{"formula": "CaSc3In8Ga4", "sg": "No. 221", "xc": "ML-r2SCAN", "shear modulus μ [GPa]": 23}
{"formula": "SrCa4Pd5", "sg": "No. 123", "xc": "ML-r2SCAN", "shear modulus μ [GPa]": 23}